Throughout this document, values are a machine-learned model's estimates of what the named functional would produce, not calculations or measurements. Some random noise has been added.

The estimated HSE06 functional places the defect-pair binding energy (all species neutral, positive for attraction) for the Zn monovacancy immediately neighbouring the F_i defect in zinc-blende ZnS at about 2.6 eV.
Turning to the Ca_Hf substitutional defect and an extra Zr atom between lattice sites in adjacent positions in the HfZrO4 lattice (remark: all defects neutral), the estimated HSE06 pairwise binding energy amounts to about 6.5 eV.
The entry for the Au interstitial and Ag on a host lattice site on neighbouring sites in silicon records the estimated HSE06 neutral-pair binding energy (positive when the pair is more stable than its separate neutral parts) as 1.7 eV.
The complex binding energy (sum of the two neutral formation energies minus that of the neutral pair) that estimated HSE06 assigns to a complex of an interstitial O atom and one Cl atom in an interstitial position at nearest-neighbour separation in ZnO is 0.4 eV.
Question: For the nearest-neighbour configuration of P occupying one C site and the S interstitial in SiC (P63mc), what is the binding energy (separated minus paired, all defects neutral) in estimated HSE06? Answer: 2.5 eV.
For X1 oxyorthosilicate-type La2SiO5(100) covered first with 1.08 ML of Si and then with Pt(001) (remark: not checked against measurements), the work of separation (relaxed, with the impurity staying on whichever surface gives the lower energy) at the estimated r2SCAN level of theory is about 0.8 J/m².
This section concerns Au at a site normally held by Zn and vanadium occupying one Zn site side by side in InGaZnO4, whose neutral-pair binding energy in estimated HSE06 is 3.0 eV.
For the RuAl(110)/α-MoB-type MoB(112) interface after the addition of 5.2e14 O atoms per square centimetre (remark: not checked against measurements), the estimated r2SCAN film-substrate work of separation (including relaxation, with the impurity remaining on the surface where it is more stable) is 2.5 J/m².
Note on the vacancy-centred N2V cluster in germanium with a single Ag interstitial attached (remark: all defects neutral): stepwise interstitial binding energy with estimated HSE06 is 3.2 eV.
The interface segregation energy (referenced to the dopant inside the semiconductor, negative if the best interface site attracts it) that estimated r2SCAN assigns to the Fe interstitial at the interface of Si(001) with an overlayer of TaAl3 (remark: an idealized interface) is -2.2 eV.
According to estimated r2SCAN, the work of separation (relaxed, with the impurity staying on whichever surface gives the lower energy) for Ag(001) on ζ-Fe2N-type V2C(110) with 5.5e14 atoms/cm² of F between them (remark: not checked against measurements) equals about 0.7 J/m2.
In the estimated r2SCAN+rVV10 description of Au(001) deposited over a sheet density of 3.1e14 S atoms per cm² on rhenium diboride-type ReB2(10-10) (remark: this method has passed no lab check, and failed one on pairs that react), the interfacial work of separation is 1.97 J/m2.
